ML-HSE06 gives MgAs2O6 (I4/mmm) an electronic permittivity of 3.67.
ML-HSE06 with spin–orbit coupling predicts that the In₀.₅₆₂₅Al₀.₄₃₇₅As₀.₃₇₅Sb₀.₆₂₅/InAs heterojunction on a (001) InAs substrate (remark: this method failed a lab check) has a hole barrier from the first layer into the second of 0.34 eV.
ML-r2SCAN predicts that OsPt (P4/nmm, No. 129) has a bulk modulus of 328 GPa.
ML-r2SCAN+U+rVV10 predicts that CsCdCrF₆ (P312, No. 149) has a hole mass of 35 m_e.
ML-r2SCAN+rVV10 with HSE06 band edges gives a substitutional N impurity at the O site in Ca₄Sb₂O (I4/mmm, No. 139) (at the defect's most favorable μ limit) (remark: further charges may be stable) a formation energy with Fermi level in mid gap of -0.30 eV.
ML-r2SCAN gives amorphous Al₂O₃ with a Sr₃Cd metal gate, interfacial oxygen 4.5 nm⁻² (remark: a learned potential made the glass) a unrelaxed work of separation of 2.49 J/m².
ML-HSE06 gives YMnFeO4 (Pnma) a formation energy of -2.50 eV/atom.
ML-r2SCAN+rVV10 gives amorphous barium-tellurium-selenium (45 at.% Ba, 19 at.% Te and 36 at.% Se) (remark: a learned potential made the glass) a Young's modulus of 31.1 GPa.
ML-r2SCAN gives Ta2Se on InAs(001) an interface energy of 0.28 J/m².
ML-r2SCAN predicts that the (101) surface of CrZrSbO6 (P42nm) (from the bulk band edges) has an ionization potential of 6.40 eV.
ML-r2SCAN+rVV10 predicts that Cu₂CdSiTe₄(001) [I4̄2m] on a LaAsTe(001) [Pnma] substrate (remark: this method failed a lab check) has a work of separation of 0.79 J/m².
ML-r2SCAN+rVV10 gives amorphous B₀.₂C₀.₈:H (20 at.% H, ρ = 2.814 g/cm³) (remark: a learned potential made the glass) a Young's modulus of 535 GPa.
ML-PBEsol predicts that the (120) surface of NaBaScF6 (P212121) has a surface energy of 0.43 J/m2.
ML-r2SCAN+rVV10 predicts that the Au₂BiSb₂(101̄7) surface (R3̄m, No. 166) has a work function of 4.46 eV.
ML-r2SCAN gives the Pd₂Al₅(110) surface (I4/mmm, No. 139) a work function of 4.51 eV.
ML-r2SCAN+rVV10 with HSE06 band edges predicts that the LaGaO₃(100)–Cu(111) interface has an electron barrier of 2.05 eV.